A fitted model's guesses for real and hypothetical materials.

Task: estimate the ML-r2SCAN, quasi-harmonic to first order result for sodium triniobate in P21/c.
Answer: mean linear thermal expansion coefficient at 300 K from r2SCAN 7.7 ppm/°C

Task: estimate the ML-r2SCAN+rVV10 result for Y3CuS in Pnma.
Answer: average linear thermal expansion coefficient at 300 K 10.5 ppm/°C

Q: What does ML-r2SCAN+rVV10 give for KLa4AuO (potassium lanthanum gold oxide) in Fd-3m?
A: The bulk modulus K is 34.2 GPa.

Q: What does ML-r2SCAN give for VN on AlP(001)?
A: The interfacial energy is 0.88 J/m².